At the ML-HSE06 + SOC level, the junction between InxAl1−xAs (x = 0.9375) and GaP1−xSbx (x = 0.8125) on GaSb(110) (remark: this method failed a lab check) shows a VBO (first layer − the second layer) of -0.55 eV.

According to ML-HSE06 + SOC, the junction between ZnSe and Si0.40625Ge0.53125Sn0.0625 on GaAs(001) (remark: this method failed a lab check) has a VBO (first layer − the second layer) of -1.28 eV.